Surrogate-model predictions

- alpha-Al2O3 (R-3c), first-neighbour pair formed by one Zr atom in place of a host Al atom and interstitial Na: ML-estimated HSE06 energy gain upon Zr_Al(-1) + Na_i(+1) → Zr_Al–Na_i(0) 1.26 eV
- wurtzite AlN (P63mc), nearest-neighbour configuration of Li on the Al sublattice and the Fe_Al substitutional defect: ML-estimated HSE06 binding energy for Fe_Al(0) + Li_Al(0) → Fe_Al–Li_Al(0) 0.4 eV
- ZrSiO4 (I41/amd), Li_Zr-Sn_Zr pair: ML-estimated HSE06 neutral complex dissociation energy 0.17 eV
- polar orthorhombic HfO2, B on Hf's site next to Ti on Hf's site: estimated HSE06 Fermi-level-dependent binding energy at the host's own trapped hole's level 0.29 eV
- diamond-cubic Ge, Se at a site normally held by Ge paired with one Si atom in place of a host Ge atom at nearest-neighbour distance: surrogate HSE06 binding energy at E_F = the conduction band's bottom 0 eV
- zinc-blende SiC, B_Si-Li_i complex: surrogate HSE06 binding energy with pair and constituents neutral 2.86 eV
- wurtzite GaN (P63mc), substitutional C on the Ga site and P on the Ga sublattice on neighbouring sites: ML-predicted HSE06 binding energy of the +3 complex 0.07 eV
- quartz-type GeO2, Ca on Ge's site next to Zr on Ge's site: estimated HSE06 energy gain upon Ca_Ge(+1) + Zr_Ge(0) → Ca_Ge–Zr_Ge(+1) 0.82 eV
- monoclinic ZrO2, C_O-Li_i pair: surrogate HSE06 binding energy when E_F lies at mid-gap -0.26 eV
- crystalline InGaZnO4, with Ga and Zn ordered in rows, B_Ga-Zr_In complex: estimated HSE06 binding energy in the neutral charge state 0.1 eV
- molybdenite (MoS2) (P63/mmc), Ag on Mo's site next to Li on Mo's site: ML-HSE06 complex binding energy, Ag_Mo(0) + Li_Mo(0) → Ag_Mo–Li_Mo(0) 1.39 eV
- β-Ga2O3, nearest-neighbour configuration of substitutional Cd on the Ga site and one Zr atom in place of a host Ga atom: ML-predicted HSE06 E_B (neutral) 3.8 eV